Properties predicted by machine learning for materials that may not exist (not simulated directly)

1. Ir (Fm-3m), Ga in dilute solid solution: ML-DFT (r2SCAN) heat of solution from its element -0.46 eV
2. MgPb₃Se₄ (Cmmm): ML-r²SCAN+rVV10 mean electron effective mass 0.185 m_e
3. Im-3m Li(110) on Pm-3m SrTl(111): ML-r²SCAN+rVV10 (remark: this method failed a lab check) work of separation 1.32 J/m²
4. AlBiSe₄Zn (P4/nnc): ML-r²SCAN+rVV10 formation energy -0.68 eV/atom
5. In (P6₃/mmc), Mn in dilute solid solution: ML-DFT (r2SCAN) heat of solution from its element 0.53 eV
6. W (111) (Im-3m)/trigonal CaMg₂N₂ (0001) interface: ML-r²SCAN+rVV10 (remark: this method failed a lab check) work of separation 2.35 J/m²
7. Ca₃F₁₂Na₄Rb (Im-3): ML-hybrid DFT (HSE06) predicted band gap 0.00 eV
8. CoLuO₃ (Pnma), point defect Va_O (q = 0), O-rich conditions: ML-DFT (r2SCAN) formation energy 3.93 eV